Approximate values from a learned model for real and hypothetical materials

Crystal  Space group  Case  Theory  Remark  Result
As2 O7 Sn1  P21/c  -  ML-r2SCAN meta-GGA  -  hole mass 11.3 m_e
Er1 Rb1 S2  R-3m  -  ML-r²SCAN+rVV10  -  electron effective mass 0.52 electron masses
amorphous Fe–Cu–Ta (81 at.% Fe, 14 at.% Cu and 5 at.% Ta)  -  -  ML-r2SCAN meta-GGA  a learned potential made the glass  formation energy 0.16 eV/atom
amorphous ZrYOx (Zr:Y = 89:11)  -  -  ML-r2SCAN meta-GGA  a learned potential made the glass  static dielectric constant 23.6
Be3Zn–amorphous ZrO2 interface  -  -  ML-r2SCAN meta-GGA  a learned potential made the glass  unrelaxed work of separation 2.97 J/m²
amorphous Ti0.62Y0.32Nb0.06Ox  -  -  ML-r²SCAN+rVV10  a learned potential made the glass  Young's modulus 120 GPa
O1 Sc2 Sn2 Sr2  I4/mmm  -  ML-HSE06 hybrid DFT  -  estimated band gap 0.00 eV
BaPO3F·2H2O  P-1  -  ML-r²SCAN and r²SCAN+rVV10  -  electronic permittivity 2.45
Pt2Ge/GaN (10-10)  -  -  ML-r2SCAN meta-GGA  -  interface energy 1.15 J/m²
Ag2BeSiSe4  I-42m  (001) surface, from the bulk band edges  ML-HSE06 hybrid DFT  -  ionization energy 4.93 eV
Co3 Mo4 Ni2 Pt15  P63/m  -  ML-r2SCAN meta-GGA  -  bulk modulus 258 GPa
F6 Rb2 Zr1  P-3m1  -  ML-HSE06, on the structure from r²SCAN0  -  electronic permittivity in HSE06 2.11
Pd (111)/CuAlO2 (01−12)  -  -  ML-r²SCAN+rVV10 with HSE06 band edges  -  electron barrier 2.07 eV
Lu3Ti–amorphous SiO2 interface  -  -  ML-r2SCAN meta-GGA  a learned potential made the glass  unrelaxed work of separation 3.62 J/m²
NiCrTe4  P2/c  Ni migration by the vacancy mechanism, charge: 2, path: the easiest  ML-r²SCAN+U on a learned potential's paths  -  migration barrier 1.38 eV
Ag1 In1 S1 Se1  Cc  N-on-S substitution (N_S), Δμ at the growth limit of lowest defect ΔHf  ML-r²SCAN+rVV10 with HSE06 band edges  further charges may be stable  formation energy with Fermi level in mid gap 3.47 eV
(1 3 2)-oriented La5 Rh1 Y6 surface  Cmmm  -  ML-r2SCAN meta-GGA  -  work function 3.13 eV
tetragonal CoGa3 (111)/rhombohedral ZnTiO3 (0001) interface  -  -  ML-r²SCAN+rVV10  this method failed a lab check  work of separation 1.18 J/m²
Ga2 O6 Sr3  I4/mmm  F-on-O substitution (F_O)  ML-r²SCAN with HSE06 band edges  further charges may be stable  transition level above valence band (+1/0) 2.78 eV
PbS  Fm-3m  Pb on S's site  ML-r²SCAN+rVV10 with HSE06 band edges  further charges may be stable  transition level above valence band (+1/0) 0.38 eV
CaBa2Sb2  P-3m1  -  ML-r2SCAN meta-GGA  -  electronic permittivity by r2SCAN 8.5
C12H11NO7  P-1  -  ML-r²SCAN+rVV10 and HSE06  -  static dielectric constant 4.31
Cu15 Hg1 Nd1 O64 Sr39  P1  -  ML-r²SCAN+U  without LO-TO splitting  highest zone-center phonon 635 cm⁻¹
amorphous Sb–Te (9 at.% Sb and 91 at.% Te)  -  -  ML-HSE06 hybrid DFT  a learned potential made the glass  estimated gap without tail states 1.06 eV